Estimates from a network trained on simulations for possibly hypothetical materials (not simulated directly)

HfSn(AsO$_4$)$_2$ [No. 2] by ML-r²SCAN shifted to the HSE06 gap -> direct absorption edge (α = 10 μm⁻¹) 4.95 eV